{"compound": "Sr2Rh7P6", "space_group": "P-421m", "method": "ML-DFT (r2SCAN)", "E_coh with spin-orbit coupling [eV per atom]": 5.03}